These calculated values have been blurred a little, so none is exact

We ran approximate DFT-HSE06 on a complex of an Al vacancy defect and a H interstitial defect in zinc-blende AlAs (remark: v_Al–H_i can rearrange into a lower defect; v_Al can rearrange into a lower defect) and found that its E_bind (isolated defects minus complex) for (Vac_{Al}-H_{i})′′ from Vac_{Al}′ + H_{i}′ is 2.06 eV. When In on Hf's site next to Mg on Hf's site in monoclinic HfO2 in P21/c is calculated with approximate DFT-HSE06 (remark: the host may rearrange around In_Hf–Mg_Hf(0); the host may rearrange around Mg_Hf(+1)), the E_bind (isolated defects minus complex) for (In_{Hf}-Mg_{Hf})^{×} from In_{Hf}′ + Mg_{Hf}^{•} is 0.61 eV. We ran approximate DFT-HSE06 on a complex of substitutional Ga and substitutional Ga in diamond cubic Si and found that its E_bind (isolated defects minus complex) for (Ga_{Si}-Ga_{Si})′ from Ga_{Si}′ + Ga_{Si}′ + h⁺ is 0.36 eV. When a complex of an Ag atom occupying a Zn lattice site and a Mg atom occupying a Zn lattice site in wurtzite ZnO is calculated with approximate DFT-HSE06, the E_bind (isolated defects minus complex) for (Ag_{Zn}-Mg_{Zn})′ from Ag_{Zn}′ + Mg_{Zn}^{×} is -0.39 eV. We ran approximate DFT-HSE06 on Nb on Zr's site next to Sr on Zr's site in monoclinic ZrO2 in P21/c (remark: the host may rearrange around Nb_Zr–Sr_Zr(+2); a lower state of Nb_Zr–Sr_Zr(+2) may be missing; the host may rearrange around Sr_Zr(0)) and found that its E_bind (isolated defects minus complex) for (Nb_{Zr}-Sr_{Zr})^{••} from Nb_{Zr}^{•} + Sr_{Zr}^{×} + h⁺ is 0.52 eV. We ran approximate DFT-HSE06 on a complex of an Al atom occupying a Ga lattice site and a Ga vacancy defect in monoclinic Ga2O3 (remark: the host may rearrange around Al_Ga–v_Ga(-2); Al_Ga–v_Ga can rearrange into a lower defect; the host may rearrange around v_Ga(-2); v_Ga can rearrange into a lower defect) and found that its E_bind (isolated defects minus complex) for Fermi energy at mid-gap is -0.23 eV. We ran approximate DFT-HSE06 on a complex of a B atom occupying a Si lattice site and antisite Si on the N sublattice in β-Si3N4 (remark: B_Si–Si_N can rearrange into a lower defect) and found that its E_bind (isolated defects minus complex) for (B_{Si}-Si_{N})^{•} from B_{Si}^{×} + Si_{N}^{•} is 2.62 eV. We ran approximate DFT-HSE06 on a complex of a C atom occupying an As lattice site and an As vacancy defect in zinc-blende GaAs in F-43m, no. 216 (remark: v_As can rearrange into a lower defect) and found that its E_bind (isolated defects minus complex) for (C_{As}-Vac_{As})^{×} from C_{As}′ + Vac_{As}^{•} is 0.75 eV. When Mg on Si's site next to N on O's site in alpha-quartz SiO2 in P3221 is calculated with approximate DFT-HSE06 (remark: Mg_Si–N_O can rearrange into a lower defect; the host may rearrange around Mg_Si(0)), the E_bind (isolated defects minus complex) for (Mg_{Si}-N_{O})^{×} from Mg_{Si}^{×} + N_{O}^{×} is 2.63 eV. When a complex of a Ga atom occupying a Si lattice site and a F interstitial defect in 4H-SiC is calculated with approximate DFT-HSE06, the E_bind (isolated defects minus complex) for Fermi energy at the conduction band edge is -0.36 eV. We ran approximate DFT-HSE06 on a complex of substitutional Al and substitutional C in Ge-I and found that its E_bind (isolated defects minus complex) for Fermi energy at the conduction band edge is 0.71 eV. When a complex of an O atom occupying a N lattice site and an Al vacancy defect in wurtzite AlN is calculated with approximate DFT-HSE06 (remark: v_Al can rearrange into a lower defect), the E_bind (isolated defects minus complex) for Fermi energy at the conduction band edge is 2.18 eV.